Machine-learning estimates, not calculations

orthorhombic Hf₃AlN(010) deposited on cubic YZn(111) | ML-r2SCAN+rVV10 | work of separation: 3.2 J/m²
trigonal Ta₂C(01-11) deposited on rhombohedral KLaO₂(0001) | ML-r2SCAN+rVV10 (remark: this method failed a lab check: work of separation) | work of separation: 0.44 J/m²
CsCl-type ThTe(110) deposited on cubic KZnF₃(110) | ML-r2SCAN+rVV10 (remark: this method failed a lab check: work of separation) | work of separation: 1.29 J/m²
Pm-3m TmIn3(100) on Cmcm NbB(010) | ML-r2SCAN+rVV10 | work of separation: 4.03 J/m²
cubic SiC₂N₄(111) deposited on rhombohedral RbHoSe₂(10-14) | ML-r2SCAN+rVV10 | work of separation: 0.78 J/m²
hexagonal NbN(10-10) deposited on rock-salt LiI(100) | ML-r2SCAN+rVV10 (remark: this method failed a lab check: work of separation) | work of separation: 0.39 J/m²
orthorhombic K₂S₃(110) deposited on hexagonal CaIn₂P₂(0001) | ML-r2SCAN+rVV10 | work of separation: 0.7 J/m²
cubic BaO(100) deposited on cubic Li₂Te(110) | ML-r2SCAN+rVV10 | work of separation: 0.49 J/m²
I4/mmm MoSi2(001) on P42/mnm SnO2(100) | ML-r2SCAN+rVV10 (remark: this method failed a lab check: work of separation) | work of separation: 2.09 J/m²
I4/mcm Ir3Si(001) on P63/mmc Ru(10-11) | ML-r2SCAN+rVV10 | work of separation: 5.81 J/m²
C15 YRh₂(100) deposited on pyrochlore Bi₂Ru₂O₇(100) | ML-r2SCAN+rVV10 | work of separation: 4.69 J/m²
P21/m ZrS3(001) on Fm-3m GeTe(110) | ML-r2SCAN+rVV10 | work of separation: 0.3 J/m²